Estimates for ideal, clean interfaces

[ML-estimated r2SCAN+rVV10] P63/mmc Os(10-10) on P63/mmc PdTe(0001): W_sep = 3.35 J m⁻²
[ML-estimated r2SCAN+rVV10] α-Pa(110) on top of tetragonal TaO2(100): W_sep = 3.06 J m⁻²
[ML-estimated r2SCAN+rVV10] cubic TmAu(110) on top of hexagonal Hf(0001): W_sep = 3.14 J m⁻²
[ML-estimated r2SCAN+rVV10] TiSi2(111) (Fddd) on top of monoclinic MoO2(100): W_sep = 1.44 J m⁻²
[ML-estimated r2SCAN+rVV10] trigonal Ti2O(01-11) on top of perovskite CaSnO3(010) (remark: this method failed a lab check: work of separation): W_sep = 3.77 J m⁻²
[ML-estimated r2SCAN+rVV10] rhombohedral NaRhO2(10-14) on top of tetragonal ZnGa2Te4(100): W_sep = 0.5 J m⁻²
[ML-estimated r2SCAN+rVV10] tetragonal ZrSiS(001) on top of cubic SrS(100) (remark: this method failed a lab check: work of separation): W_sep = 0.37 J m⁻²
[ML-estimated r2SCAN+rVV10] Fm-3m Co(111) on P-62m Pd2Si(0001): W_sep = 3.6 J m⁻²
[ML-estimated r2SCAN+rVV10] I4/mmm ZrH2(112) on Fd-3m Ge(110) (remark: this method failed a lab check: work of separation): W_sep = 2.08 J m⁻²
[ML-estimated r2SCAN+rVV10] cubic YIr2(100) on top of hexagonal Nb4AlC3(0001): W_sep = 4.52 J m⁻²
[ML-estimated r2SCAN+rVV10] hexagonal Be(0001) on top of monoclinic In6S7(001) (remark: this method failed a lab check: work of separation): W_sep = 1.05 J m⁻²
[ML-estimated r2SCAN+rVV10] B2 TiRe(110) on top of cubic Tm2O3(110) (remark: this method failed a lab check: work of separation): W_sep = 2.35 J m⁻²
[ML-estimated r2SCAN+rVV10] half-Heusler LiZnP(110) on top of tetragonal AlInAs2(100) [zincblende (110)]: W_sep = 1.61 J m⁻²
[ML-estimated r2SCAN+rVV10] fluorite-type NiSi2(111) on top of hexagonal LiPd(0001): W_sep = 3.15 J m⁻²
[ML-estimated r2SCAN+rVV10] rhombohedral NaYS2(0001) on top of cubic GaAs(110): W_sep = 0.32 J m⁻²
[ML-estimated r2SCAN+rVV10] P6/mmm ThNi2(10-10) on I-42d AgAlTe2(103) (remark: this method failed a lab check: work of separation): W_sep = 2.54 J m⁻²